Surrogate-model predictions

Formula; Symmetry; Case; Functional; Result
fluorite CaF2; -; substitutional silicon on the calcium site adjacent to a calcium self-interstitial (Si(Ca)–Ca(i)); surrogate DFT-HSE06; E_b for Fermi energy at mid-gap (> 0 is attractive) -0.66 eV
monoclinic ZrO2; -; substitutional fluorine on the oxygen site adjacent to an interstitial carbon atom (F(O)–C(i)); ML-estimated DFT-HSE06; E_b for F(O)^{+} + C(i)^{0} -> (F(O)-C(i))^{+} (> 0 is attractive) 0.21 eV
Si; -; interstitial chromium atom adjacent to an interstitial lithium atom (Cr(i)–Li(i)); ML-DFT-HSE06; E_b for neutral pair from neutral constituents (> 0 is attractive) 0.34 eV
ZrSiO4; I41/amd; substitutional phosphorus on the zirconium site adjacent to substitutional titanium on the zirconium site (P(Zr)–Ti(Zr)); ML-DFT-HSE06; E_b for Fermi energy at mid-gap (> 0 is attractive) 0.19 eV
monoclinic HfO2; P21/c; Ca on Hf's site next to interstitial Cr; surrogate DFT-HSE06; E_b for Ca(Hf)^{2-} + Cr(i)^{+} -> (Ca(Hf)-Cr(i))^{-} (> 0 is attractive) 0.93 eV
α-Al2O3; R-3c; Ag on Al's site next to Ge on Al's site; ML-predicted DFT-HSE06; E_b for Fermi energy at the valence band edge (> 0 is attractive) -0.34 eV
hafnon (HfSiO4); -; hafnium vacancy adjacent to an interstitial chlorine atom (V(Hf)–Cl(i)); ML-DFT-HSE06; E_b for V(Hf)^{4-} + Cl(i)^{0} -> (V(Hf)-Cl(i))^{4-} (> 0 is attractive) 1.88 eV
AlN; -; interstitial beryllium atom adjacent to a nitrogen self-interstitial (Be(i)–N(i)); ML-DFT-HSE06; E_b for Be(i)^{0} + N(i)^{3-} -> (Be(i)-N(i))^{3-} (> 0 is attractive) 1.39 eV